## strontium orthoborate (Sr3(BO3)2) (space group No. 12), (001) surface
ML-DFT-r2SCAN results
E_surf: 0.6 J/m^2

## Cd5Mn2O8 (space group Immm), (100) surface
ML-r2SCAN+U results
E_surf: 0.8 J/m^2

## Al8AsO8(331) (space group No. 225)
ML-DFT-PBEsol results
E_surf: 0.9 J/m^2

## Sn2Ge (space group C2/m), (101) surface
ML-DFT-r2SCAN results
E_surf: 0.8 J/m^2

## Y2Ag5(010) (space group No. 72)
ML-r2SCAN+rVV10 results
E_surf: 1.3 J/m^2

## Mg11Al7Zn12Rh3(170) (space group No. 63)
ML-DFT-r2SCAN results
E_surf: 1.1 J/m^2

## Ba3GaAlSi2 (space group Imm2), (101) surface
ML-DFT-r2SCAN results
E_surf: 0.6 J/m^2

## SnPd2 (space group P6/mmm), (0001) surface
ML-DFT-r2SCAN results
E_surf: 1.0 J/m^2